# Estimates from a network trained on simulations for possibly hypothetical materials (not first-principles results)

ML-r2SCAN+rVV10 with HSE06 band edges gives cubic CuI(110) covered by Hf3Ge2(100) (remark: this method failed a lab check) an electron barrier of 1.30 eV.
ML-r2SCAN+rVV10 with HSE06 band edges gives CaZrO3(010) covered by TiSi2(010) (Cmcm) (remark: this method failed a lab check) an electron barrier of 1.49 eV.
ML-r2SCAN+rVV10 with HSE06 band edges predicts that Sr3SiO5(100) covered by LaRh(010) (remark: this method failed a lab check) has an electron barrier of 1.86 eV.
ML-r2SCAN+rVV10 with HSE06 band edges predicts that BaCu2O2(001) covered by VH2(111) (remark: this method failed a lab check) has an electron barrier of 1.16 eV.
ML-r2SCAN+rVV10 with HSE06 band edges predicts that AgIn5Se8(001) covered by LaBi(100) (remark: this method failed a lab check) has an electron barrier of -0.10 eV.
ML-r2SCAN+rVV10 with HSE06 band edges predicts that AlN(11-20) covered by fcc Co(110) (remark: this method failed a lab check) has an electron barrier of 2.91 eV.
ML-r2SCAN+rVV10 with HSE06 band edges gives I4/mmm MoSi2(001) on C2/c SrGa4O7(110) (remark: this method failed a lab check) an electron barrier of 0.45 eV.
ML-r2SCAN+rVV10 with HSE06 band edges predicts that BaAl2O4(0001) covered by PrMg2(110) (remark: this method failed a lab check; 4f levels left out) has an electron barrier of 0.71 eV.
ML-r2SCAN+rVV10 with HSE06 band edges predicts that Ga2AsP(100) [zincblende (110)] covered by NbP(101) (remark: this method failed a lab check) has an electron barrier of 0.98 eV.
ML-r2SCAN+rVV10 with HSE06 band edges predicts that AlGaAs2(100) [zincblende (110)] covered by bcc W(110) (remark: this method failed a lab check) has an electron barrier of 0.54 eV.
ML-r2SCAN+rVV10 with HSE06 band edges gives Rb2O(111) covered by Ti3InN(110) (remark: this method failed a lab check) an electron barrier of 0.63 eV.
ML-r2SCAN+rVV10 with HSE06 band edges predicts that AlN(0001) (P63/mmc) covered by Ta2AlC(0001) (remark: this method failed a lab check) has an electron barrier of 2.74 eV.
ML-r2SCAN+rVV10 with HSE06 band edges predicts that P63/mmc La(0001) on F-43m CuI(110) (remark: this method failed a lab check) has an electron barrier of 1.04 eV.
ML-r2SCAN+rVV10 with HSE06 band edges gives MgAl2Se4(0001) covered by Mo2C(101) (remark: this method failed a lab check) an electron barrier of 0.18 eV.
ML-r2SCAN+rVV10 with HSE06 band edges predicts that In2O3(100) covered by TiH2(101) (remark: this method failed a lab check) has an electron barrier of -0.36 eV.
ML-r2SCAN+rVV10 with HSE06 band edges predicts that Fm-3m Ag(110) on Fm-3m Tl2PtCl6(110) (remark: this method failed a lab check) has an electron barrier of 0.30 eV.
ML-r2SCAN+rVV10 with HSE06 band edges gives AlSb(100) covered by Ta5B6(010), fit 2 (remark: this method failed a lab check) an electron barrier of 1.04 eV.
ML-r2SCAN+rVV10 with HSE06 band edges predicts that Fm-3m Pd(110) on Fddd InOF(101) (remark: this method failed a lab check) has an electron barrier of 0.27 eV.
ML-r2SCAN+rVV10 with HSE06 band edges predicts that Ca2GeO4(100) covered by VTc(110) (remark: this method failed a lab check) has an electron barrier of 0.92 eV.
ML-r2SCAN+rVV10 with HSE06 band edges predicts that ZnTe(110) covered by NdHg(110) (remark: this method failed a lab check; 4f levels left out) has an electron barrier of 0.88 eV.
ML-r2SCAN+rVV10 with HSE06 band edges predicts that ScAlCO(11-20) covered by ThP(100) (remark: this method failed a lab check) has an electron barrier of 0.44 eV.
ML-r2SCAN+rVV10 with HSE06 band edges gives Fm-3m ThN(110) on R3m InSe(0001) (remark: this method failed a lab check) an electron barrier of 0.62 eV.
ML-r2SCAN+rVV10 with HSE06 band edges gives Ba5Nb4O15(0001) covered by PtSe2(0001) (remark: this method failed a lab check) an electron barrier of 2.52 eV.
ML-r2SCAN+rVV10 with HSE06 band edges gives Y2Ti2O7(110) covered by YNi2(110) (remark: this method failed a lab check) an electron barrier of 0.49 eV.